Q: What does ML-DFT (r2SCAN) give for (PbO)0.77(ZnO)0.23 glass (remark: a learned potential made the glass)?
A: The static dielectric constant is 18.5.

Task: estimate the ML-DFT (r2SCAN) result for Si0.84Ca0.16O1.141N0.466 glass (remark: a learned potential made the glass).
Answer: static dielectric constant 6.78

Q: What does ML-DFT (r2SCAN) give for amorphous Si63Se37 oxide (remark: a learned potential made the glass)?
A: The static dielectric constant is 5.15.

Q: What does ML-DFT (r2SCAN) give for P0.73Si0.22Pb0.05O1.627N0.459 glass (remark: a learned potential made the glass)?
A: The static dielectric constant is 5.70.

Q: What does ML-DFT (r2SCAN) give for amorphous Si80Ti15P5 oxide (remark: a learned potential made the glass)?
A: The static dielectric constant is 4.67.

Q: What does ML-DFT (r2SCAN) give for 42.9B2O3·57.1HfO2 glass (remark: a learned potential made the glass)?
A: The static dielectric constant is 9.1.

Task: estimate the ML-DFT (r2SCAN) result for La0.56Hf0.18Nb0.15Y0.11O0.781N0.639 glass (remark: a learned potential made the glass).
Answer: static dielectric constant 25.8

Task: estimate the ML-DFT (r2SCAN) result for amorphous Ti46La30Nb16Au8 oxide (remark: a learned potential made the glass).
Answer: static dielectric constant 25.9